# A fitted model's guesses

We ran ML-DFT-r2SCAN on LiGaMo2O8 (P-1) and found that its high-frequency relative permittivity is 3.62. We ran ML-r2SCAN+rVV10 on a neutral Se-site vacancy (VSe) in AlGaRaSe4 (P4/nbm) (Se-rich chemical potentials) and found that its E_form is 3.07 eV.